Predictions of a model fitted to DFT for real and hypothetical materials

At the ML-r2SCAN with hybrid band edges level, a GaN channel with a Ti0.9Y0.1O1.95 dielectric (remark: a learned potential made the glass; this method failed a lab check) shows an electron barrier of 0.7 eV. At the ML-r2SCAN with hybrid band edges level, a SiGe channel with a Nb2Si2O9 dielectric (remark: a learned potential made the glass; this method failed a lab check) shows an electron barrier of 1.0 eV. According to ML-r2SCAN with hybrid band edges, a 4H-SiC channel with a Ta0.8Ge0.2O2.4 dielectric (remark: a learned potential made the glass; this method failed a lab check) has an electron barrier of 0.5 eV. According to ML-r2SCAN with hybrid band edges, a 4H-SiC channel with a Hf0.8Zr0.2O1.22N0.52 dielectric (remark: a learned potential made the glass; this method failed a lab check) has an electron barrier of 0.0 eV. According to ML-r2SCAN with hybrid band edges, a SiGe channel with a Sn0.9Mg0.1O1.38N0.35 dielectric (remark: a learned potential made the glass; this method failed a lab check) has an electron barrier of -0.6 eV. At the ML-r2SCAN with hybrid band edges level, a GaN channel with an In0.7Hf0.3O1.65 dielectric (remark: a learned potential made the glass; this method failed a lab check) shows an electron barrier of -0.8 eV. According to ML-r2SCAN with hybrid band edges, a GaN channel with a Sc0.9Hf0.1O1.55 dielectric (remark: a learned potential made the glass; this method failed a lab check) has an electron barrier of 1.7 eV. According to ML-r2SCAN with hybrid band edges, a GaN channel with a Sm2O3 dielectric (remark: a learned potential made the glass; this method failed a lab check; 4f levels left out) has an electron barrier of 1.2 eV. According to ML-r2SCAN with hybrid band edges, an AlGaAs2 channel with a Dy0.8Hf0.2O1.6 dielectric (remark: a learned potential made the glass; this method failed a lab check; 4f levels left out) has an electron barrier of 1.2 eV. At the ML-r2SCAN with hybrid band edges level, a 4H-SiC channel with a Sc0.6Sr0.4O1.3 dielectric (remark: a learned potential made the glass; this method failed a lab check) shows an electron barrier of 0.3 eV. According to ML-r2SCAN with hybrid band edges, a Ge channel with an Al0.5Ga0.5O0.91N0.39 dielectric (remark: a learned potential made the glass; this method failed a lab check) has an electron barrier of 1.1 eV. According to ML-r2SCAN with hybrid band edges, amorphous Hf0.6Zn0.4O1.6 on GaN (remark: a learned potential made the glass; this method failed a lab check) has an electron barrier of 1.3 eV. At the ML-r2SCAN with hybrid band edges level, an InP channel with an AlDyO3 dielectric (remark: a learned potential made the glass; this method failed a lab check; 4f levels left out) shows an electron barrier of 2.7 eV. According to ML-r2SCAN with hybrid band edges, amorphous Ta1O2.14N0.24 on SiGe (remark: a learned potential made the glass; this method failed a lab check) has an electron barrier of 0.8 eV. At the ML-r2SCAN with hybrid band edges level, amorphous Al0.5Hf0.5O1.27N0.32 on monolayer WSe2 (remark: a learned potential made the glass; this method failed a lab check) shows an electron barrier of 1.4 eV. According to ML-r2SCAN with hybrid band edges, a GaN channel with an Y0.8Zr0.2O1.37N0.15 dielectric (remark: a learned potential made the glass; this method failed a lab check) has an electron barrier of 1.3 eV.